Surrogate-model predictions

At the ML-DFT-HSE06 level, the S-Ba pair (S_{N}–Ba_{Ga}) in wurtzite GaN shows a binding energy Eb for EF at the VBM (energy released on pairing) of -0.06 eV.
At the ML-predicted DFT-HSE06 level, the Ge-Ge pair (Ge_{Si}–Ge_{Si}) in 3C-SiC shows a binding energy Eb for EF at the CBM (energy released on pairing) of -0.06 eV.
At the ML-predicted DFT-r2SCAN level, migration of the C_{O}–V_{O} pair in bixbyite In2O3 (2+ charge state) shows a migration barrier of 1.79 eV.
At the ML-predicted DFT-HSE06 level, the N-Be pair (N_{i}–Be_{i}) in wurtzite AlN (#186) (remark: shallow levels aren't counted) shows a (−1/−3) thermodynamic transition level above the valence band edge of 5.6 eV.
According to ML-DFT-HSE06, Be on Al's site next to Nb on Al's site in theta-Al2O3 (C2/m) (remark: shallow levels aren't counted) has a (+2/+1) thermodynamic transition level above the valence band edge of 0.02 eV.
At the ML-estimated DFT-HSE06 level, Fe on Hf's site next to a vacancy of O in HfO2 (Pca21) shows a binding energy Eb for Fe_{Hf}^{-2} + V_{O}^{-2} → (Fe_{Hf}-V_{O})^{-4} (energy released on pairing) of 0.32 eV.
At the estimated DFT-r2SCAN level, migration of the As interstitial in zircon-type ZrSiO4 (1- charge state) shows a migration barrier of 0.64 eV.
At the ML-DFT-HSE06 level, Li on Ge's site next to a vacancy of O in rutile GeO2 (P42/mnm) shows a binding energy Eb for Li_{Ge}^{-3} + V_{O}^{+2} → (Li_{Ge}-V_{O})^{-1} (energy released on pairing) of 3.4 eV.
At the surrogate DFT-HSE06 level, the S-N pair (S_{O}–N_{O}) in cuprite (Cu2O) (remark: shallow levels aren't counted) shows a (+2/+1) thermodynamic transition level above the valence band edge of 0.16 eV.
At the estimated DFT-r2SCAN level, migration of the Zr_{Al}–V_{Al} pair in zinc-blende AlAs (2- charge state) shows a migration barrier of 1.96 eV.
According to surrogate DFT-HSE06, the Lu-Al pair (Lu_{Sn}–Al_{Sn}) in rutile SnO2 has a binding energy Eb for Al_{Sn}^{0} + Lu_{Sn}^{0} → (Al_{Sn}-Lu_{Sn})^{0} (energy released on pairing) of 0.92 eV.
According to surrogate DFT-HSE06, the Si-K pair (Si_{Ge}–K_{Ge}) in Ge-I (remark: shallow levels aren't counted) has a (+1/0) thermodynamic transition level above the valence band edge of 0.21 eV.
According to ML-estimated DFT-HSE06, the Si-Pd pair (Si_{C}–Pd_{C}) in diamond (C) (remark: shallow levels aren't counted) has a (+1/0) thermodynamic transition level above the valence band edge of 1.44 eV.
According to ML-estimated DFT-HSE06, the Cr-Ga pair (Cr_{i}–Ga_{Zn}) in wurtzite ZnO has a binding energy Eb for Ga_{Zn}^{+1} + Cr_{i}^{0} → (Ga_{Zn}-Cr_{i})^{+1} (energy released on pairing) of 0.05 eV.
At the ML-predicted DFT-HSE06 level, migration of the Zr_{Si}–V_{Si} pair in diamond-cubic Si (neutral charge state) shows a migration barrier of 2.32 eV.
At the ML-predicted DFT-r2SCAN level, migration of the Mn interstitial in monoclinic ZrO2 (neutral charge state) shows a migration barrier of 2.48 eV.
According to ML-estimated DFT-HSE06, N migration by the interstitial mechanism in GaP (F-43m) (zinc-blende, charge 0) has a migration barrier of 1.34 eV.
According to ML-DFT-HSE06, the Li-Ge pair (Li_{i}–Ge_{Si}) in low quartz (SiO2) (remark: shallow levels aren't counted) has a (+1/−1) thermodynamic transition level above the valence band edge of 5.45 eV.
At the estimated DFT-HSE06 level, the Sn-Cl pair (Sn_{Ti}–Cl_{O}) in anatase TiO2 (#141) shows a binding energy Eb for Cl_{O}^{+1} + Sn_{Ti}^{0} → (Cl_{O}-Sn_{Ti})^{+1} (energy released on pairing) of -0.03 eV.
According to estimated DFT-HSE06, the N-Ca pair (N_{O}–Ca_{In}) in InGaZnO4 (#10) (an ordered alloy) has a binding energy Eb for Ca_{In}^{0} + N_{O}^{+4} → (Ca_{In}-N_{O})^{+4} (energy released on pairing) of 1.91 eV.
According to ML-estimated DFT-HSE06, Ti on Mo's site next to Zn on Mo's site in 2H-MoS2 (P63/mmc) has a binding energy Eb for neutral pair from neutral constituents (energy released on pairing) of 0.49 eV.
According to estimated DFT-r2SCAN, migration of the S_{O}–V_{O} pair in zircon-type HfSiO4 (2- charge state) has a migration barrier of 4.32 eV.
According to ML-DFT-HSE06, a vacancy of Al next to a vacancy of La in rhombohedral LaAlO3 (R-3c) (remark: shallow levels aren't counted) has a (+2/+1) thermodynamic transition level above the valence band edge of 0.25 eV.
According to ML-predicted DFT-HSE06, the Sn-Cl pair (Sn_{i}–Cl_{O}) in tetragonal SnO (remark: shallow levels aren't counted) has a (+3/+1) thermodynamic transition level above the valence band edge of 0.31 eV.